Machine-learning estimates, not calculations

| formula | theory | remark | result |
|---|---|---|---|
| CoGa(110) [Pm-3m]/AlP(110) [F-43m] junction | estimated r2SCAN+rVV10 | this method failed a lab check: work of separation | work of interfacial separation 1.7 J m⁻² |
| YGa2(0001) [P6/mmm]/TbHg(110) [Pm-3m] junction | estimated r2SCAN+rVV10 | - | work of interfacial separation 2.2 J m⁻² |
| Pm-3m Ti3AlN(110) on Pm-3m YZn(110) | estimated r2SCAN+rVV10 | - | work of interfacial separation 3 J m⁻² |
| Co(0001) [P63/mmc]/YSi2(10-10) [P6/mmm] junction | estimated r2SCAN+rVV10 | - | work of interfacial separation 3.2 J m⁻² |
| SrRuO3(100) [Pnma]/VIr3(110) [Pm-3m] junction | estimated r2SCAN+rVV10 | - | work of interfacial separation 3.6 J m⁻² |
| F-43m GaP(111)A on R-3m RbErO2(10-14) | estimated r2SCAN+rVV10 | - | work of interfacial separation 1 J m⁻² |
| TbMg(100) [Pm-3m]/CaS(100) [Fm-3m] junction | estimated r2SCAN+rVV10 | this method failed a lab check: work of separation | work of interfacial separation 1 J m⁻² |
| K2S(110) [Fm-3m]/CaF2(110) [Fm-3m] junction | estimated r2SCAN+rVV10 | - | work of interfacial separation 0.8 J m⁻² |
| Pm-3m MgPd(110) on R-3m CaCN2(01-12) | estimated r2SCAN+rVV10 | this method failed a lab check: work of separation | work of interfacial separation 0.7 J m⁻² |
| Ni3Ge(111) [Pm-3m]/MgAu(111) [Pm-3m] junction | estimated r2SCAN+rVV10 | - | work of interfacial separation 2.4 J m⁻² |
| TiSi(001) [Pnma]/TiTe2(0001) [P-3m1] junction | estimated r2SCAN+rVV10 | - | work of interfacial separation 1.1 J m⁻² |
| Cu3Au(100) [Pm-3m]/MgCl2(0001) [P-3m1] junction | estimated r2SCAN+rVV10 | this method failed a lab check: work of separation | work of interfacial separation 0.3 J m⁻² |
| HfW2(111) [Fd-3m]/MoTe2(0001) [P63/mmc] junction | estimated r2SCAN+rVV10 | this method failed a lab check: work of separation | work of interfacial separation 1.8 J m⁻² |
| Pt(100) [Fm-3m]/Rh(111) [Fm-3m] junction | estimated r2SCAN+rVV10 | - | work of interfacial separation 4.5 J m⁻² |
| InSe(0001) [R3m]/Ca2GeO4(100) [Pnma] junction | estimated r2SCAN+rVV10 | - | work of interfacial separation 0.4 J m⁻² |
| CoAl(110)/Li2SiO3(100) (lithium metasilicate type) interface | estimated r2SCAN+rVV10 | this method failed a lab check: a work of adhesion's change between two substrates | work of separation (WoS) 0.5 J m⁻² |
| Ca(001) on PbWO4(101) (scheelite structure) | estimated r2SCAN+rVV10 | this method failed a lab check: a work of adhesion's change between two substrates | work of separation (WoS) 1.2 J m⁻² |
| TaN(10-11) [P-6m2]/NiCl2(0001) [R-3m] junction | estimated r2SCAN+rVV10 | this method failed a lab check: work of separation | work of interfacial separation 0.6 J m⁻² |
| C2/m CuAl(10-1) on P4/nmm ThOS(001) | estimated r2SCAN+rVV10 | this method failed a lab check: work of separation | work of interfacial separation 1 J m⁻² |
| Mo(110)/Nb-terminated NbB2(0001) (aluminium diboride type) interface | estimated r2SCAN+rVV10 | this method has passed no lab check, and failed one on pairs that react | work of separation (WoS) 5.5 J m⁻² |
| P63/mmc Dy(10-10) on R-3m Y2C(0001) | estimated r2SCAN+rVV10 | - | work of interfacial separation 1.7 J m⁻² |
| I4/mcm W5Si3(100) on I41/amd ScVO4(110) | estimated r2SCAN+rVV10 | this method failed a lab check: work of separation | work of interfacial separation 1.4 J m⁻² |
| FeAs2(001) [Pnnm]/B6P(0001) [R-3m] junction | estimated r2SCAN+rVV10 | - | work of interfacial separation 3.3 J m⁻² |
| Bi(0001)/NaF(110) (rock salt type) interface | estimated r2SCAN+rVV10 | this method failed a lab check: a work of adhesion's change between two substrates | work of separation (WoS) 0.2 J m⁻² |